Estimates, from a fitted model

SnZr2Se6 is known to have a room-temperature ML-estimated E_g of 1.06 eV.